formula	symmetry	theory	remark	result
CaTiSi₂Se₆	R3, rhombohedral	ML-r²SCAN	-	ΔEf -1.04 eV per atom
YC₂/c-BN(001) Schottky junction	-	ML-r²SCAN	-	interfacial energy 3.11 J m⁻²
ML MoTe₂–a-Y₀.₉Mg₀.₁O₁.₄₅ interface	-	ML-r²SCAN with hybrid band edges	a learned potential made the glass; this method failed a lab check	electron barrier height 2.84 eV
Al₀.₅₉Si₀.₄₁O₀.₈₈₈N₀.₅₄₄ glass	-	ML-r²SCAN	a learned potential made the glass	form. energy -2.26 eV per atom